Surrogate-model predictions (not first-principles results).

At the ML-hybrid DFT (HSE06) level, C$_{17}$H$_{15}$ClOS (P2$_{1}$) shows a predicted VBM–CBM gap of 3.71 eV. At the ML-hybrid DFT (HSE06) level, PaPu$_{2}$Se$_{6}$Tl$_{3}$ (C2/m) shows a predicted VBM–CBM gap of 0.50 eV.